Rough figures, taken from calculations and perturbed at random

formula	space group	system	method	remark	result
θ-Al2O3	-	Fe_Al–V_Al pair carrying total charge -3, unpaired electrons: 5	approximate HSE06	-	migration barrier (along [0 1 0]) 2.65 eV
Rh	Fm-3m	vacancy-assisted Cr on Rh sites (with V_Rh), fcc	approximate r2SCAN	-	migration barrier (in all three dimensions) 1.72 eV
InGaZnO4	P2/m	lithium migration by the interstitial mechanism, ordered crystalline, charge +1	approximate r2SCAN	-	migration barrier (along [0 1 0]) 0.52 eV
wurtzite GaN	-	-3 state of B_Ga with a neighbouring V_Ga	approximate HSE06	-	migration enthalpy (in all three dimensions) 2.3 eV
MgO	Fm-3m	interstitial N atom carrying total charge +1, rock-salt, unpaired electrons: 2	approximate r2SCAN	-	rate-limiting migration barrier (in all three dimensions) 2.09 eV
orthorhombic Si2N2O	-	Sn interstitial in the +2 charge state	approximate HSE06	-	long-range migration barrier (along [0 0 1]) 0.8 eV
anatase TiO2	-	Sn(Ti) diffusing via V(Ti) carrying total charge -4	approximate HSE06	The r2SCAN search in 96 sites also met a path whose top is at only about 2.1 eV	energy barrier for diffusion (excluding formation) (in all three dimensions) 2.65 eV
ZrN	-	N-site F with an adjacent N vacancy, rock-salt	approximate r2SCAN	-	diffusion barrier (in all three dimensions) 2.19 eV
wurtzite AlN	-	Ni atom at an interstitial site in the 0 charge state	approximate r2SCAN	-	energy barrier for diffusion (excluding formation) (within the (0 0 1) plane) 0.64 eV
bcc Ta	-	Zn substituting Ta and migrating via a Ta vacancy	approximate r2SCAN	-	migration enthalpy (in all three dimensions) 1.07 eV
InP	-	0 state of Se(P) diffusing via V(P), zinc-blende	approximate r2SCAN	-	rate-limiting migration barrier (in all three dimensions) 2.39 eV
silicon	-	As_Si–V_Si complex in the -1 charge state, unpaired electrons: 2	approximate r2SCAN	If the spin changes on the way, to 0 unpaired electrons, the barrier in r2SCAN could be as low as 1.15 eV; If the spin changes on the way, to 0 unpaired electrons, the barrier in HSE06 could be as low as 1.19 eV	migration energy (in all three dimensions) 1.27 eV
bcc W	-	Pd_W–V_W pair	approximate r2SCAN	-	rate-limiting migration barrier (in all three dimensions) 1.3 eV
MoS2	-	interstitially diffusing N, q = -1, bulk 2H	approximate r2SCAN	-	migration barrier (within the (0 0 1) plane) 2.05 eV
ZnSe	F-43m	vacancy-mediated Ga_Zn (V_Zn partner) [-1], zinc-blende	approximate r2SCAN	-	activation energy for migration (in all three dimensions) 2.15 eV
Ga2O3	C2/m	mobile interstitial He [0], β-phase	approximate r2SCAN	-	long-range migration barrier (along [0 1 0]) 0.39 eV
Sc2O3	Ia-3	diffusing Ni interstitials in charge state +2, bixbyite, unpaired electrons: 2	approximate HSE06	-	migration barrier (in all three dimensions) 1.39 eV
bixbyite In2O3	-	-2 state of Ge_In–V_In pair	approximate HSE06	-	kinetic barrier to long-range diffusion (in all three dimensions) 2.19 eV
zinc-blende AlAs	-	+2 state of the interstitial Ru atom	approximate r2SCAN	At the highest saddle the closed shell isn't the lowest electronic state; If the spin changes on the way, to 2 unpaired electrons, the barrier in r2SCAN in the smaller cell could be as low as 2.23 eV; If the spin changes on the way, to 4 unpaired electrons, the barrier in r2SCAN could be as low as 2.14 eV; If the spin changes on the way, to 4 unpaired electrons, the barrier in HSE06 could be as low as 2.14 eV	kinetic barrier to long-range diffusion (in all three dimensions) 2.1 eV
La2O3	-	0 state of interstitially diffusing Pt, hexagonal	approximate r2SCAN	-	migration energy (within the (0 0 1) plane) 1.25 eV
zinc-blende ZnTe	-	Si_Zn with a neighbouring V_Zn in charge state 0	approximate HSE06	-	hopping barrier for long-range diffusion (in all three dimensions) 2.33 eV
Ru	-	Sn_Ru + V_Ru complex, hcp	approximate r2SCAN	-	migration barrier (at least along [1 0 0]) 2.67 eV